# Values estimated by a neural network

At the ML-r2SCAN level, ZnCaBaSeN (P1) shows a mh* of 1.1 m₀. At the ML-r2SCAN level, PuSr2O5 (C2/c) shows a mh* of 10 m₀. According to ML-r2SCAN, Ba3CaTiTeO9 (P63mc) has a mh* of 3.2 m₀. At the ML-r2SCAN level, Ca2Fr3Cl2F15 (P-3m1) shows a mh* of 22 m₀. According to ML-r2SCAN+rVV10, SrLi2GeSe4 (I-42m) has a mh* of 0.8 m₀. At the ML-r2SCAN+U level, CoNaF3 (Cmcm) shows a mh* of 15 m₀. At the ML-r2SCAN level, Ba3GaO4F (I4/mcm) shows a mh* of 2.2 m₀. At the ML-r2SCAN+U level, MnNiSr2ClF7 (P21/m) shows a mh* of 11 m₀. According to ML-HSE06 with spin-orbit coupling where it matters, averaged at 300 K, over all directions, Cd2Ge2AsP3 (C2) has a HSE06 mean hole effective mass mh* of 0.30 m₀. At the ML-r2SCAN level, Na2Li4Al3In3S12 (I-4) shows a mh* of 3.2 m₀. At the ML-r2SCAN+rVV10 level, Sb4S5Cl2 (Pnma) shows a mh* of 1.5 m₀. At the ML-r2SCAN+rVV10 level, Ba2SnS3F2 (Pnma) shows a mh* of 2.3 m₀.